Surrogate-model predictions

We ran surrogate HSE06 on Ti replacing a Ga atom paired with a Co_i interstitial in β-Ga2O3 and found that its binding energy (positive if they attract) (Ti_Ga(+1) + Co_i(+2) → Ti_Ga–Co_i(+3)) is -0.93 eV.
When a nearest-neighbor pair of tungsten replacing a strontium atom and magnesium in place of one titanium atom in tetragonal SrTiO3 [I4/mcm] is calculated with surrogate HSE06, the binding energy (attraction positive) for Mg_Ti(-2) + W_Sr(+1) → Mg_Ti–W_Sr(-1) is 0.24 eV.
We ran ML-HSE06 on a vacancy of Ca next to interstitial N in cubic CaF2 and found that its binding energy of the pair in charge state 0 is 3.55 eV.
We ran estimated HSE06 on the 1NN complex of Hf on the Be sublattice with an interstitial Cr atom in wurtzite BeO and found that its binding energy (positive if they attract) (Hf_Be(+2) + Cr_i(+1) → Hf_Be–Cr_i(+3)) is -1.09 eV.
When the Ca_Si-Ge_Si complex in α-quartz SiO2 is calculated with estimated HSE06, the binding energy (positive if they attract) (Ca_Si(-2) + Ge_Si(0) → Ca_Si–Ge_Si(-2)) is 0.04 eV.
We ran ML-HSE06 on S in place of one O atom next to a Na atom at an interstitial site in monoclinic HfO2 [P21/c] and found that its binding energy (attraction positive) for S_O(+4) + Na_i(+1) → S_O–Na_i(+5) is -0.58 eV.
When As on C's site next to Pd on C's site in 3C-SiC [F-43m] is calculated with ML-HSE06, the binding energy of the neutral pair is 1.05 eV.
We ran ML-HSE06 on the 1NN complex of the Ag_Si substitutional defect with one Ni atom in an interstitial position in c-Si and found that its reaction energy gain for Ag_Si(-1) + Ni_i(0) → Ag_Si–Ni_i(-1) is 0.9 eV.
We ran estimated HSE06 on a complex of Mg at an Al site and an extra, interstitial Ni atom in corundum (Al2O3) and found that its binding energy with the Fermi level at the valence band's top is 0.74 eV.
We ran estimated HSE06 on Ca on Ga's site next to Lu on Ga's site in wurtzite GaN [P63mc] and found that its binding energy (attraction positive) for Ca_Ga(0) + Lu_Ga(0) → Ca_Ga–Lu_Ga(0) is 0.01 eV.
When the first-neighbour pair formed by the W-on-Hf substitution and a vacant Hf site in HfZrO4 [Pc] (an ordered alloy) is calculated with ML-estimated HSE06, the binding energy (attraction positive) for W_Hf(0) + v_Hf(-4) → W_Hf–v_Hf(-4) is 0.17 eV.
We ran estimated HSE06 on a nearest-neighbor pair of La at a Zr site and In on the Zr site in monoclinic ZrO2 and found that its binding energy (positive if they attract) (between neutral defects) is 1.27 eV.
When a single In atom replacing B and the Al-on-B substitution side by side in bulk hexagonal BN is calculated with surrogate HSE06, the complex binding energy, Al_B(-1) + In_B(-1) → Al_B–In_B(-2) is 0.82 eV.
When La on the Al sublattice with Ca occupying one Al site as its nearest neighbour in wurtzite AlN [P63mc] is calculated with ML-estimated HSE06, the stabilization energy of the pair in Ca_Al(+1) + La_Al(+1) → Ca_Al–La_Al(+2) is 0.04 eV.
When the O_As-Fe_i complex in cubic GaAs is calculated with surrogate HSE06, the fixed-charge binding energy for O_As(+1) + Fe_i(0) → O_As–Fe_i(+1) is 0.43 eV.
When a nearest-neighbor pair of interstitial nickel and a nitrogen atom occupying an oxygen site in anatase TiO2 is calculated with ML-estimated HSE06, the binding energy, neutral complex from neutral partners is 1.95 eV.
When a complex of substitutional Y on the Ge sublattice and a missing Si atom in zinc-blende SiGe (an ordered alloy) is calculated with ML-HSE06, the fixed-charge binding energy for Y_Ge(0) + v_Si(+1) → Y_Ge–v_Si(+1) is 2.03 eV.
We ran surrogate HSE06 on tin substituting for silicon beside substitutional carbon on the nitrogen sublattice in β-Si3N4 and found that its binding energy (positive if they attract) (C_N(0) + Sn_Si(0) → C_N–Sn_Si(0)) is 0.16 eV.
When the Lu_Mg-N_O pair in rock-salt MgO is calculated with ML-HSE06, the pair binding energy (Lu_Mg(+1) + N_O(+1) → Lu_Mg–N_O(+2)) is -0.53 eV.
We ran ML-estimated HSE06 on substitutional Te on the O site immediately neighbouring the Sn-on-In substitution in bixbyite In2O3 [Ia-3] and found that its charge-conserving binding energy for Sn_In(+1) + Te_O(+4) → Sn_In–Te_O(+5) is -1.35 eV.
When Sb on Ge's site next to interstitial Be in alpha-Ge is calculated with ML-predicted HSE06, the neutral-state association energy is 0.35 eV.
We ran ML-HSE06 on a nearest-neighbor pair of Nb substituting for Cd and Br at a Te site in zinc-blende CdTe and found that its binding energy evaluated at the conduction band's bottom is 0.3 eV.
When the As_O substitutional defect and a vacancy left by a missing O atom on neighbouring sites in cubic Sc2O3 [Ia-3] is calculated with estimated HSE06, the binding energy in the neutral charge state is 2.55 eV.
We ran estimated HSE06 on indium in place of one tin atom beside arsenic replacing an oxygen atom in α-SnO and found that its fixed-charge binding energy (q = 0) is 0.48 eV.
When the Cd_Y-Zn_Y complex in C-type Y2O3 is calculated with ML-HSE06, the complex binding energy for total charge 0 is 0.92 eV.
When the Li_Zr-Mg_Si complex in zircon (ZrSiO4) is calculated with ML-HSE06, the binding energy (attraction positive) for Li_Zr(0) + Mg_Si(0) → Li_Zr–Mg_Si(0) is 1.85 eV.
We ran ML-HSE06 on one Cr atom in an interstitial position paired with a single Mo vacancy at nearest-neighbour distance in bulk 2H-MoS2 and found that its energy gain upon v_Mo(-2) + Cr_i(0) → v_Mo–Cr_i(-2) is 3.22 eV.
We ran estimated HSE06 on Pt on C's site next to interstitial C in diamond and found that its neutral complex dissociation energy is 4.2 eV.